Estimates, from a fitted model

Columns: ML-estimated enthalpy of formation [eV/atom]; ML-estimated rigidity [gigapascals]; ML-estimated volume per atom [Å^3]; ML-estimated linear thermal expansion coefficient [10⁻⁶/K]; ML-estimated thermal conductivity [W m⁻¹ K⁻¹]
HfAu (Pm-3m) = -0.59, 66, 19.10, 9, 35.2
TbBr5Cl2 = -1.29, 5.3, 33.3, 32, 0.71
Fe2TiRu = -0.28, 80, 13.04, 10, 19.2
Hg5V2SeO13 = -1.21, 20, 14.59, 15, 1.02
HfDyI7 = -1.27, 7.7, 40.5, 26, 0.64
EuAs3Br3S3Cl2 = -0.88, 9, 27.4, 23, 0.74
Mn2KO4 (No. 227) = -2.03, 35, 12.83, 14, 3.13
ReTe2Br12 = -0.40, 6.0, 33.4, 33, 0.60
K4AgI5 = -1.43, 6.1, 40.9, 38, 0.57
Zr2Cu3 = -0.15, 41, 16.05, 12, 17.6
Na7AsSe6 = -1.01, 11, 25.5, 32, 0.83
BaAs = -1.21, 19, 35.7, 16, 1.42
Y10Ba8B12O41 = -3.38, 40, 13.30, 10, 2.54